Estimates, from a fitted model

Columns: ML-estimated ΔH_f [eV/atom]; ML-estimated total thermal conductivity [W/(m K)]; ML-estimated atomic volume [Å³]
ClSb is -0.55 1.24 30.1
Na3YI6 is -1.53 0.61 38.8
TbTeF is -2.84 2.58 22.2
CsGaH₄ is -0.25 1.77 19.42
FeIr₃ (I4/mmm, No. 139) is -0.07 36.2 13.65
magnesium selenate is -1.67 5.2 12.03
MgH₂Cl₄ is -1.40 1.74 19.65
Ce5Sb3 is -1.06 1.75 31.0
CeSb3 (Pm-3m) is -0.75 11.5 27.9
NaHCl₂ is -1.42 2.07 21.2
Na₂Y is 0.07 33.7 37.9
Cs₃FeO₃ is -1.62 0.93 23.6
GeI₂N₂ is 0.19 1.86 28.6
Si₀.₉₉Sn₀.₀₁ is -0.05 56 20.3
Sc₂SbH₇O₈ is -1.83 1.57 9.82
Rb4TeBr8 is -1.40 0.343 37.3